# A fitted model's guesses for materials that may not exist (not calculations)

With ML-DFT (r2SCAN), we obtain for a neutral missing strontium atom (v_Sr) in SrCaAgF₅ (space group P4/mmm) (Sr-rich regime) a defect formation energy of 9.5 eV. Calculations on a neutral missing vanadium atom (Va_V) in TiV₂O₇ (space group Cmmm) (V-rich regime) with ML-DFT (r2SCAN) yield a defect formation energy of 11.5 eV. With ML-r²SCAN+rVV10, we obtain for a neutral missing selenium atom (v_Se) in Na₂Ca₃PaSe₆ (space group C2/m) (Se-rich regime) a defect formation energy of 4.9 eV. With ML-DFT (r2SCAN), we obtain for a neutral missing oxygen atom (v_O) in NiIn₃Nb₄O₁₂ (space group R-3m) (O-rich regime) a defect formation energy of 4.7 eV. With ML-DFT (r2SCAN), we obtain for a neutral missing oxygen atom (v_O) in CsTi₂SbO₆ (space group P-3) (O-rich regime) a defect formation energy of 4.9 eV. With ML-DFT (r2SCAN), we obtain for a neutral missing germanium atom (v_Ge) in RhGe₃ (space group Pm-3m) (Ge-rich regime) a defect formation energy of -0.2 eV. With ML-DFT (r2SCAN), we obtain for a neutral missing iron atom (v_Fe) in FeCo₄Ni₄ (space group I4/mmm) (Fe-rich regime) a defect formation energy of 2.1 eV. Calculations on a neutral missing germanium atom (v_Ge) in Cs₂MgGe₄ (space group P-1) (Ge-rich regime) with ML-DFT (r2SCAN) yield a defect formation energy of 1.2 eV. Calculations on a neutral Ni vacancy in La4Ni3Ge8 (space group Pmm2) (Ni-rich) with ML-DFT (r2SCAN) yield a defect formation energy of 1.2 eV. Calculations on a neutral P vacancy in IrNiP (space group Pnma) (P-rich) with ML-DFT (r2SCAN) yield a defect formation energy of 2.4 eV. Calculations on a neutral missing indium atom (v_In) in BaPd₂In₅ (space group Immm) (In-rich regime) with ML-DFT (r2SCAN) yield a defect formation energy of 1.2 eV. Calculations on a neutral missing arsenic atom (v_As) in chalcopyrite BeGeAs₂ (As-rich regime) with ML-DFT (r2SCAN) yield a defect formation energy of 2.8 eV.